A fitted model's guesses for known or invented materials (not calculations).

When In0.5Ga0.5As0.3125P0.6875/GaSb on GaSb(001) is calculated with ML-HSE06+SOC (remark: this method failed a lab check), the conduction band offset ΔE$_c$ (positive if lower in In$_{0.5}$Ga$_{0.5}$As$_{0.3125}$P$_{0.6875}$) is 0.55 eV.
When the junction between Si$_{0.0625}$Ge$_{0.84375}$Sn$_{0.09375}$ and Ge$_{0.25}$Si$_{0.75}$ grown on Si$_{0.625}$Ge$_{0.375}$(001) is calculated with ML-HSE06+SOC (remark: this method failed a lab check), the conduction band offset ΔE$_c$ (positive if lower in Si$_{0.0625}$Ge$_{0.84375}$Sn$_{0.09375}$) is -0.31 eV.
We ran ML-HSE06+SOC on ZnSe/Si0.96875Ge0.03125 on GaAs(001) (remark: this method failed a lab check) and found that its conduction band offset ΔE$_c$ (positive if lower in ZnSe) is -0.59 eV.
When GaSb/In0.0625Al0.9375As on GaSb(001) is calculated with ML-HSE06+SOC (remark: this method failed a lab check), the conduction band offset ΔE$_c$ (positive if lower in GaSb) is -0.13 eV.
We ran ML-HSE06+SOC on the junction between AlP$_{0.125}$As$_{0.875}$ and GaP$_{0.1875}$As$_{0.8125}$ grown on GaAs$_{0.9375}$P$_{0.0625}$(001) (remark: this method failed a lab check) and found that its conduction band offset ΔE$_c$ (positive if lower in AlAs$_{0.875}$P$_{0.125}$) is 0.10 eV.
We ran ML-HSE06+SOC on GaAs/In0.125Al0.75Ga0.125P0.8125Sb0.1875 on Al0.9375Ga0.0625As(110) (remark: this method failed a lab check) and found that its conduction band offset ΔE$_c$ (positive if lower in GaAs) is 0.04 eV.
We ran ML-HSE06+SOC on the junction between Ge$_{0.21875}$Si$_{0.78125}$ and Sn$_{0.125}$Ge$_{0.875}$ grown on Si$_{0.25}$Ge$_{0.75}$(001) (remark: this method failed a lab check) and found that its conduction band offset ΔE$_c$ (positive if lower in Si$_{0.78125}$Ge$_{0.21875}$) is 0.46 eV.
When Zn0.9375Mg0.0625S/MgS0.5Se0.5 on GaP0.9375Sb0.0625(110) is calculated with ML-HSE06+SOC (remark: this method failed a lab check), the conduction band offset ΔE$_c$ (positive if lower in Zn$_{0.9375}$Mg$_{0.0625}$S) is 0.19 eV.
We ran ML-HSE06+SOC on InAs0.5625P0.4375/GaAs on GaP0.875Sb0.125(001) (remark: this method failed a lab check) and found that its conduction band offset ΔE$_c$ (positive if lower in InAs$_{0.5625}$P$_{0.4375}$) is 0.53 eV.
We ran ML-HSE06+SOC on the junction between In$_{0.625}$Al$_{0.25}$Ga$_{0.125}$As and InP grown on GaP(001) (remark: this method failed a lab check) and found that its conduction band offset ΔE$_c$ (positive if lower in In$_{0.625}$Al$_{0.25}$Ga$_{0.125}$As) is 0.03 eV.
We ran ML-HSE06+SOC on the junction between Ga$_{0.375}$In$_{0.625}$As and Al$_{0.625}$Ga$_{0.375}$As$_{0.4375}$Sb$_{0.5625}$ grown on Zn$_{0.625}$Cd$_{0.375}$Se(001) (remark: this method failed a lab check) and found that its conduction band offset ΔE$_c$ (positive if lower in In$_{0.625}$Ga$_{0.375}$As) is 1.02 eV.
When the junction between Ga$_{0.625}$Al$_{0.375}$As and Ga$_{0.1875}$In$_{0.8125}$P grown on In$_{0.375}$Al$_{0.625}$As(001) is calculated with ML-HSE06+SOC (remark: this method failed a lab check), the conduction band offset ΔE$_c$ (positive if lower in Al$_{0.375}$Ga$_{0.625}$As) is -0.26 eV.
We ran ML-HSE06+SOC on Al0.8125Ga0.1875As0.75Sb0.25/In0.125Ga0.875P on GaAs(001) (remark: this method failed a lab check) and found that its conduction band offset ΔE$_c$ (positive if lower in Al$_{0.8125}$Ga$_{0.1875}$As$_{0.75}$Sb$_{0.25}$) is 0.01 eV.
We ran ML-HSE06+SOC on the junction between GaSb$_{0.75}$As$_{0.25}$ and In$_{0.6875}$Ga$_{0.3125}$As$_{0.5625}$Sb$_{0.4375}$ grown on InP(001) (remark: this method failed a lab check) and found that its conduction band offset ΔE$_c$ (positive if lower in GaAs$_{0.25}$Sb$_{0.75}$) is -0.48 eV.
When the junction between AlAs and Ge$_{0.875}$Si$_{0.125}$ grown on Al$_{0.875}$Ga$_{0.125}$As(001) is calculated with ML-HSE06+SOC (remark: this method failed a lab check), the conduction band offset ΔE$_c$ (positive if lower in AlAs) is 0.01 eV.
We ran ML-HSE06+SOC on the junction between HgSe and Sn$_{0.09375}$Ge$_{0.90625}$ grown on Ge(001) (remark: this method failed a lab check) and found that its conduction band offset ΔE$_c$ (positive if lower in HgSe) is 0.96 eV.
When the junction between Si$_{0.75}$Ge$_{0.125}$Sn$_{0.125}$ and CdSe grown on Si(001) is calculated with ML-HSE06+SOC (remark: this method failed a lab check), the conduction band offset ΔE$_c$ (positive if lower in Si$_{0.75}$Ge$_{0.125}$Sn$_{0.125}$) is -0.34 eV.
When the junction between Ga$_{0.1875}$In$_{0.8125}$As and GaAs$_{0.3125}$P$_{0.4375}$Sb$_{0.25}$ grown on In$_{0.25}$Al$_{0.75}$Sb(001) is calculated with ML-HSE06+SOC (remark: this method failed a lab check), the conduction band offset ΔE$_c$ (positive if lower in In$_{0.8125}$Ga$_{0.1875}$As) is 0.34 eV.
When the junction between GaAs and Mg$_{0.6875}$Zn$_{0.3125}$Te grown on Al$_{0.0625}$Ga$_{0.9375}$As(110) is calculated with ML-HSE06+SOC (remark: this method failed a lab check), the conduction band offset ΔE$_c$ (positive if lower in GaAs) is 0.31 eV.
When the junction between Al$_{0.8125}$In$_{0.1875}$As and Sn grown on Al$_{0.3125}$Ga$_{0.6875}$As(001) is calculated with ML-HSE06+SOC (remark: this method failed a lab check), the conduction band offset ΔE$_c$ (positive if lower in In$_{0.1875}$Al$_{0.8125}$As) is -0.16 eV.
When In0.8125Ga0.1875As0.625P0.375/Al0.4375Ga0.5625As on GaAs0.875Sb0.125(001) is calculated with ML-HSE06+SOC (remark: this method failed a lab check), the conduction band offset ΔE$_c$ (positive if lower in In$_{0.8125}$Ga$_{0.1875}$As$_{0.625}$P$_{0.375}$) is 0.74 eV.
When In0.75Ga0.25P/In0.375Al0.625As on GaAs(110) is calculated with ML-HSE06+SOC (remark: this method failed a lab check), the conduction band offset ΔE$_c$ (positive if lower in In$_{0.75}$Ga$_{0.25}$P) is 0.14 eV.
We ran ML-HSE06+SOC on the junction between GaSb$_{0.125}$As$_{0.875}$ and Al$_{0.125}$In$_{0.875}$P grown on In$_{0.6875}$Al$_{0.3125}$As(001) (remark: this method failed a lab check) and found that its conduction band offset ΔE$_c$ (positive if lower in GaAs$_{0.875}$Sb$_{0.125}$) is 0.34 eV.
We ran ML-HSE06+SOC on the junction between CdSe$_{0.8125}$S$_{0.1875}$ and In$_{0.1875}$Al$_{0.75}$Ga$_{0.0625}$As$_{0.5}$Sb$_{0.5}$ grown on GaSb(110) (remark: this method failed a lab check) and found that its conduction band offset ΔE$_c$ (positive if lower in CdS$_{0.1875}$Se$_{0.8125}$) is 0.96 eV.
We ran ML-HSE06+SOC on the junction between Cd$_{0.8125}$Zn$_{0.1875}$Se and InP$_{0.5625}$As$_{0.4375}$ grown on InP(001) (remark: this method failed a lab check) and found that its conduction band offset ΔE$_c$ (positive if lower in Zn$_{0.1875}$Cd$_{0.8125}$Se) is 0.02 eV.
We ran ML-HSE06+SOC on the junction between In$_{0.0625}$Al$_{0.125}$Ga$_{0.8125}$As and Al$_{0.875}$In$_{0.125}$P grown on GaAs(110) (remark: this method failed a lab check) and found that its conduction band offset ΔE$_c$ (positive if lower in In$_{0.0625}$Al$_{0.125}$Ga$_{0.8125}$As) is -0.12 eV.
We ran ML-HSE06+SOC on the junction between Ga$_{0.0625}$Al$_{0.9375}$As and In$_{0.1875}$Al$_{0.375}$Ga$_{0.4375}$As$_{0.75}$Sb$_{0.25}$ grown on In$_{0.375}$Al$_{0.625}$As(001) (remark: this method failed a lab check) and found that its conduction band offset ΔE$_c$ (positive if lower in Al$_{0.9375}$Ga$_{0.0625}$As) is 0.01 eV.
When the junction between InN and In$_{0.5}$Al$_{0.25}$Ga$_{0.25}$As$_{0.3125}$P$_{0.6875}$ grown on GaAs(001) is calculated with ML-HSE06+SOC (remark: this method failed a lab check), the conduction band offset ΔE$_c$ (positive if lower in InN) is 1.11 eV.
When the junction between GaSb$_{0.5625}$As$_{0.4375}$ and AlSb$_{0.875}$As$_{0.125}$ grown on GaSb(001) is calculated with ML-HSE06+SOC (remark: this method failed a lab check), the conduction band offset ΔE$_c$ (positive if lower in GaAs$_{0.4375}$Sb$_{0.5625}$) is 0.83 eV.
When the junction between AlSb$_{0.0625}$As$_{0.9375}$ and InP grown on InAs$_{0.5}$P$_{0.5}$(001) is calculated with ML-HSE06+SOC (remark: this method failed a lab check), the conduction band offset ΔE$_c$ (positive if lower in AlAs$_{0.9375}$Sb$_{0.0625}$) is -0.35 eV.
We ran ML-HSE06+SOC on the junction between Ga$_{0.25}$In$_{0.75}$As and Al$_{0.5}$Ga$_{0.5}$As$_{0.25}$Sb$_{0.75}$ grown on GaSb(001) (remark: this method failed a lab check) and found that its conduction band offset ΔE$_c$ (positive if lower in In$_{0.75}$Ga$_{0.25}$As) is 1.12 eV.
When the junction between MgTe$_{0.4375}$S$_{0.5625}$ and In$_{0.375}$Ga$_{0.625}$As$_{0.5625}$P$_{0.4375}$ grown on ZnTe(001) is calculated with ML-HSE06+SOC (remark: this method failed a lab check), the conduction band offset ΔE$_c$ (positive if lower in MgS$_{0.5625}$Te$_{0.4375}$) is -1.22 eV.